Output of a DFT surrogate for materials that may not exist (not simulated directly):

We ran ML-r²SCAN on Al2GeS4 (space group C2/m) and found that its single-crystal elastic constant C11 is 119 GPa.

We ran ML-r²SCAN+rVV10 on orthorhombic ErAlGa₂Te₆ (space group Pca2₁) and found that its single-crystal elastic constant C11 is 52 GPa.

We ran ML-r²SCAN+U on rhombohedral RbFe₃(SeO₄)₂(OLi)₆ (space group R3̄m) and found that its single-crystal elastic constant C11 is 183 GPa.

We ran ML-r²SCAN on tetragonal BaRuGa₆ (space group P4/mmm) and found that its single-crystal elastic constant C11 is 116 GPa.

We ran ML-r²SCAN+U on monoclinic ErNiMoH₃SO₁₀ (space group Pc) and found that its single-crystal elastic constant C11 is 137 GPa.

When orthorhombic Li₅MnF₈ (space group Cmmm) is calculated with ML-r²SCAN+U, the single-crystal elastic constant C11 is 101 GPa.

We ran ML-r²SCAN on hexagonal BeZnSn (space group P6₃/mmc) and found that its single-crystal elastic constant C11 is 132 GPa.

We ran ML-r²SCAN on trigonal Mg₃Tl₄RuS₆O₆ (space group P3̄m1) and found that its single-crystal elastic constant C11 is 106 GPa.

We ran ML-r²SCAN on orthorhombic ordered Cs₀.₅K₀.₅C (space group Pnma) and found that its single-crystal elastic constant C11 is 30 GPa.

We ran ML-r²SCAN on La2Rh4Bi3Si (space group P-4m2) and found that its single-crystal elastic constant C11 is 150 GPa.

We ran ML-r²SCAN+rVV10 and r²SCAN on triclinic Cu₂MgPuTe₄ (space group P1̄) and found that its single-crystal elastic constant C11 is 69 GPa.

When monoclinic Nb₂RuIrAu₂ (space group P2/m) is calculated with ML-r²SCAN, the single-crystal elastic constant C11 is 319 GPa.

When Cs2LiLuCl6 (space group Fm-3m) is calculated with ML-r²SCAN+rVV10, the single-crystal elastic constant C11 is 45 GPa.

We ran ML-r²SCAN on orthorhombic Ge₄MnRu₃ (space group Pmmm) and found that its single-crystal elastic constant C11 is 310 GPa.

When rhombohedral Fr₂Cd(SeO₃)₂ (space group R3̄m) is calculated with ML-r²SCAN, the single-crystal elastic constant C11 is 96 GPa.

When triclinic Si₂H₆NI₂ (space group P1̄) is calculated with ML-r²SCAN+rVV10, the single-crystal elastic constant C11 is 16 GPa.

When tetragonal Ca₂TaIn₂Pt₂₀ (space group P4/mmm) is calculated with ML-r²SCAN, the single-crystal elastic constant C11 is 296 GPa.

We ran ML-r²SCAN on InW (space group P21/m) and found that its single-crystal elastic constant C11 is 194 GPa.

When monoclinic Ba₂Ga₂Cd₂P (space group C2/m) is calculated with ML-r²SCAN, the single-crystal elastic constant C11 is 65 GPa.

When Al2MgRuO6 (space group P21/c) is calculated with ML-r²SCAN, the single-crystal elastic constant C11 is 343 GPa.

We ran ML-r²SCAN on orthorhombic Sr₈TiGePd₃Pt₃ (space group Pmm2) and found that its single-crystal elastic constant C11 is 66 GPa.

We ran ML-r²SCAN on cubic Ru₂TaIn (space group Fm3̄m) and found that its single-crystal elastic constant C11 is 396 GPa.

When orthorhombic Pt₂GaSb (space group Pmmm) is calculated with ML-r²SCAN, the single-crystal elastic constant C11 is 197 GPa.

We ran ML-r²SCAN on Ca2Pd4Ge3As (space group P-4m2) and found that its single-crystal elastic constant C11 is 131 GPa.

We ran ML-r²SCAN on tetragonal HfRhPtGa (space group I4̄m2) and found that its single-crystal elastic constant C11 is 245 GPa.

When monoclinic Ga₂GeRu₃O₁₂ (space group P2₁/c) is calculated with ML-r²SCAN, the single-crystal elastic constant C11 is 343 GPa.

We ran ML-r²SCAN on hexagonal Yb₂HfAl₁₂Ga₈Ag₂ (space group P6̄m2) and found that its single-crystal elastic constant C11 is 139 GPa.

When RaBi2Te4 (space group I-4) is calculated with ML-r²SCAN+rVV10, the single-crystal elastic constant C11 is 51 GPa.

When Hf2GaZn (space group P21) is calculated with ML-r²SCAN, the single-crystal elastic constant C11 is 220 GPa.

We ran ML-r²SCAN+rVV10 on orthorhombic La₃U₃SnAuN₃ (space group Pmmn) and found that its single-crystal elastic constant C11 is 158 GPa.

We ran ML-r²SCAN on orthorhombic La₂Th₉Ga₄Cu₃Ag₇ (space group Cmcm) and found that its single-crystal elastic constant C11 is 117 GPa.

When Mn2Ni9Ir (space group P4/mmm) is calculated with ML-r²SCAN, the single-crystal elastic constant C11 is 289 GPa.